Estimated by a model fitted to DFT

We ran estimated r²SCAN+rVV10 on Nb(110) on NbC(110) (rock salt structure) (remark: this method has passed no lab check, and failed one on pairs that react) and found that its work of separation W_sep is 5 J/m².
We ran estimated r²SCAN+rVV10 on a Ti9Se2 (010) (Pbam)/YSi2 (103) (I41/amd) stack and found that its work of separation W_sep is 1.9 J/m².
We ran estimated r²SCAN+rVV10 on a LaInO3 (001) (Pnma)/KInTe2 (110) (I4/mcm) stack and found that its work of separation W_sep is 1.1 J/m².
We ran estimated r²SCAN+rVV10 on Al3Sc (111) on a rutile-type SnO2 (110) substrate (remark: this method failed a lab check: a work of adhesion's change between two substrates) and found that its work of separation W_sep is 2.2 J/m².
We ran estimated r²SCAN+rVV10 on a Nb4O5 (100) (P42/nmc)/Ge (110) (Fd-3m) stack (remark: this method failed a lab check: work of separation) and found that its work of separation W_sep is 2.6 J/m².
When Pm-3m FeNi3(100) on Fm-3m RbH(110) is calculated with estimated r²SCAN+rVV10 (remark: this method failed a lab check: work of separation), the work of separation W_sep is 1.1 J/m².
When a Mo2C (010) (Pbcn)/NaN3 (11-20) (R-3m) stack is calculated with estimated r²SCAN+rVV10 (remark: this method failed a lab check: work of separation), the work of separation W_sep is 1 J/m².
When a MnPt (001) (P4/mmm)/NbN (100) (Fm-3m) stack is calculated with estimated r²SCAN+rVV10, the work of separation W_sep is 2.7 J/m².
We ran estimated r²SCAN+rVV10 on Cu (001) on an O-ended delafossite-type PtCoO2 (01−11) substrate (remark: this method has passed no lab check, and failed one on pairs that react) and found that its work of separation W_sep is 2.2 J/m².
When Cmcm Zr3AlN(001) on 4H SiC(10-10) is calculated with estimated r²SCAN+rVV10 (remark: this method failed a lab check: work of separation), the work of separation W_sep is 3.5 J/m².
We ran estimated r²SCAN+rVV10 on a Ta3AlC2 (0001) (P63/mmc)/BeAl2O4 (100) (Pnma) stack (remark: this method failed a lab check: work of separation) and found that its work of separation W_sep is 2.4 J/m².
We ran estimated r²SCAN+rVV10 on a Sn (110) (I41/amd)/NaErS2 (0001) (R-3m) stack (remark: this method failed a lab check: work of separation) and found that its work of separation W_sep is 0.3 J/m².
When Pm-3m FeCo(110) on P4/mbm V3B2(201) is calculated with estimated r²SCAN+rVV10, the work of separation W_sep is 5.4 J/m².
When a Pa (110) (I4/mmm)/ZnSe (110) (F-43m) stack is calculated with estimated r²SCAN+rVV10 (remark: this method failed a lab check: work of separation), the work of separation W_sep is 2 J/m².
We ran estimated r²SCAN+rVV10 on a Nb3Si2 (110) (P4/mbm)/BaSe (100) (Fm-3m) stack (remark: this method failed a lab check: work of separation) and found that its work of separation W_sep is 1.2 J/m².
When P63/mmc CuS(0001) on P6/mmm HfB2(0001) is calculated with estimated r²SCAN+rVV10, the work of separation W_sep is 4.3 J/m².